Surrogate-model predictions

crystal & system & functional & fixed-charge binding energy (q = +2) [eV] \\
\hline
silicon & lutetium replacing a silicon atom paired with rhenium replacing a silicon atom & estimated HSE06 & 1.56 \\